Predictions of a model fitted to DFT for real and hypothetical materials.

Q: What does ML-r2SCAN give for Rb2B12I12 in P42/nmc (remark: without LO-TO splitting)?
A: The highest phonon wavenumber at q = 0 (without LO–TO splitting) is 1021 cm^-1.

Q: What does ML-r2SCAN give for Y3Ge5 on Cd2SeTe(110)?
A: The areal energy density of the interface is -0.50 J/m2.